Estimated by a model fitted to DFT

CuPd(110) on a Mo2B(101) substrate / ML-r2SCAN+rVV10 (remark: this method has passed no lab check, and failed one on pairs that react) / interfacial cleavage energy: 4.07 J/m2
NiSb(0001) deposited on CuTe(001) / ML-r2SCAN+rVV10 / work of separation (WoS): 1.49 J/m2